AcRbO2 (space group C2/c), (010) surface by ML-r2SCAN+rVV10 -> E_vac − E_VBM 3.0 eV
Mg2ZrSnB4O12 (space group R-3), (10-17) surface by ML-r2SCAN -> E_vac − E_VBM 7.0 eV
AlGdTeO6 (space group P-31c), (10-12) surface by ML-r2SCAN -> E_vac − E_VBM 6.7 eV
Ta2SrFr2O7 (space group I4/mmm), (103) surface by ML-r2SCAN+rVV10 -> E_vac − E_VBM 4.7 eV
SnSrI4 (space group P2/c), (11-1) surface by ML-r2SCAN -> E_vac − E_VBM 6.2 eV
GaInSe3S2 (space group Cc), (13-3) surface by ML-r2SCAN -> E_vac − E_VBM 5.8 eV
CuMn3As2O9 (space group Ima2), (121) surface by ML-r2SCAN+U -> E_vac − E_VBM 6.0 eV
HfAlNaSe4 (space group I-4), (100) surface by ML-r2SCAN -> E_vac − E_VBM 6.5 eV
ZnTi7Na14Se21S (space group Pbcn), (100) surface by ML-r2SCAN -> E_vac − E_VBM 5.0 eV
Al2AsS3I3 (space group P2/m), (001) surface by ML-r2SCAN -> E_vac − E_VBM 6.3 eV
TiCs3KTeSe3 (space group P2_1), (100) surface by ML-r2SCAN+rVV10 -> E_vac − E_VBM 3.8 eV
FeLiAs2O7 (space group C2), (11-1) surface by ML-r2SCAN+U -> E_vac − E_VBM 7.5 eV
Be2Zn3O5 (space group Pna2_1), (100) surface by ML-r2SCAN -> E_vac − E_VBM 6.3 eV
Al16Ag16GeSe23S8 (space group P2), (100) surface by ML-r2SCAN -> E_vac − E_VBM 5.2 eV
LaGeTe3 (space group R-3), (0001) surface by ML-r2SCAN -> E_vac − E_VBM 6.1 eV
CuGa5S8 (space group P-4), (001) surface by ML-r2SCAN -> E_vac − E_VBM 5.7 eV